Estimated by a model fitted to DFT

compound  method  remark  work of separation W<sub>sep</sub> [J/m²]
TiO(20-1) [C2/m] on top of RuAl(110) [Pm-3m]  surrogate r²SCAN+rVV10  -  3.3
MgSe<sub>2</sub>(100) [Pa-3] on top of CuNbO<sub>3</sub>(110) [C2/m]  surrogate r²SCAN+rVV10  -  1
ZrRu(100) [Pm-3m] on top of Au(111) [Fm-3m]  surrogate r²SCAN+rVV10  -  3.7
HfH<sub>2</sub>(112) [I4/mmm] on top of Ni<sub>3</sub>S<sub>2</sub>(10-11) [R32]  surrogate r²SCAN+rVV10  -  2.2
Pnma TlAgTe(001) on P63/mmc LiNbO2(0001)  surrogate r²SCAN+rVV10  -  0.6
W<sub>2</sub>C(010) [Pbcn] on top of BaCO<sub>3</sub>(100) [Pnma]  surrogate r²SCAN+rVV10  this method failed a lab check: work of separation  1.2
Yb(100) [Fm-3m] on top of Na(100) [Im-3m]  surrogate r²SCAN+rVV10  -  0.7
Ru(10-10) [P6<sub>3</sub>/mmc] on top of InF<sub>3</sub>(10-14) [R-3c]  surrogate r²SCAN+rVV10  this method failed a lab check: work of separation  1.5
Ir<sub>2</sub>P(111) [Fm-3m] on top of GdAlO<sub>3</sub>(110) [Pnma]  surrogate r²SCAN+rVV10  this method failed a lab check: work of separation  1.2
Ta<sub>2</sub>GaC(0001) [P6<sub>3</sub>/mmc] on top of Ti(0001) [P6<sub>3</sub>/mmc]  surrogate r²SCAN+rVV10  -  5.1
Pd(111) [Fm-3m] on top of KNO<sub>3</sub>(11-20) [R3m]  surrogate r²SCAN+rVV10  this method failed a lab check: work of separation  0.6
TmMg(110) [Pm-3m] on top of Fe(100) [Im-3m]  surrogate r²SCAN+rVV10  -  3.1